Machine-learning estimates, not calculations

ML-r²SCAN+rVV10 predicts that cubic SnF$_{3}$(110) with an orthorhombic CoGe$_{2}$(110) overlayer (remark: this method failed a lab check: work of separation) has an ideal work of separation (W$_{sep}$) of 0.8 J m⁻².

ML-r²SCAN+rVV10 predicts that monoclinic MoO$_{2}$(100) with an orthorhombic Pd$_{2}$B(110) overlayer has an ideal work of separation (W$_{sep}$) of 1.2 J m⁻².